The (041) surface plane of orthorhombic La2Yb2Te5 (Cmcm) was studied in ML-r²SCAN, where its work function equals 3.99 eV.

Within ML-r2SCAN, quasi-harmonic to first order, hexagonal Ca2SnPRh3 (P-6m2) is found to have an αV/3 at 300 K (r2SCAN) of 12.1 ppm/°C.

The (114) surface plane of orthorhombic InGaBi2Te (Imma) was studied in ML-r2SCAN+rVV10, where its specific surface energy equals 0.40 J m-2.

amorphous Si49Al46Ca5 oxynitride with 14% N was studied in ML-r2SCAN+rVV10 (remark: a learned potential made the glass), where its mass density ρm equals 2.76 g/cm3.

monoclinic Sc2GaSi6NiIrRh (P21/m) was studied in ML-r²SCAN, where its bulk modulus B equals 145 GPa.

Within ML-HSE06, CaLa3Mg2S6O3 (P4/nmm) is found to have a predicted VBM–CBM gap of 0.00 eV.

Within ML-r²SCAN, glassy P0.5Bi0.42Ta0.08 (remark: a learned potential made the glass) is found to have a ΔEf of 0.04 eV per atom.

Within ML-HSE06 + SOC, the interface of Hg0.5Zn0.5Te with In0.4375Al0.5625Sb, strained to GaSb (001) (remark: this method failed a lab check) is found to have a conduction band step from Hg0.5Zn0.5Te to In0.4375Al0.5625Sb of 0.65 eV.

Within ML-r²SCAN, InGaAs2(001) covered by Ni2Ga3 is found to have an interfacial energy of 1.08 J m-2.

Within ML-r2SCAN+rVV10, 1L BiOI/TaSe2 is found to have an unrelaxed work of adhesion of 0.24 J m-2.

orthorhombic SrNd2SnN4 (Cmcm) was studied in ML-r²SCAN, where its me* equals 0.35 m_e.

Within ML-r²SCAN, Cr and Nd on each other's sites in NdCrSe3 (Pnma) (charge: 0) is found to have an E_f (close antisite pair) of 3.15 eV.